P4/mmm TiAl(110) on Fddd TiSi2(111) / ML-r²SCAN+rVV10 / shortest distance across 2.42 Å
monoclinic Al2O3(100) with a rhombohedral NdAlO3(11-20) overlayer / ML-r²SCAN+rVV10 / shortest distance across 1.83 Å
tetragonal Si3Ge(112) [diamond structure (110)] with a hexagonal BeO(11-20) overlayer / ML-r²SCAN+rVV10 / shortest distance across 1.82 Å
Fd-3m MgCu2(111) on Pnma GaO2H(100) / ML-r²SCAN+rVV10 / shortest distance across 2.01 Å
hexagonal Nb4AlC3(0001) with a hexagonal Hf(0001) overlayer / ML-r²SCAN+rVV10 / shortest distance across 2.83 Å
cubic Y2Ti2O7(110) with a hexagonal Zr3Al3C5(0001) overlayer / ML-r²SCAN+rVV10 / shortest distance across 1.74 Å
cubic LaH2(111) with an α-Al(100) overlayer / ML-r²SCAN+rVV10 / shortest distance across 1.97 Å
β-TeO3(01-12) with a rhombohedral Zr3O(11-23) overlayer / ML-r²SCAN+rVV10 / shortest distance across 1.96 Å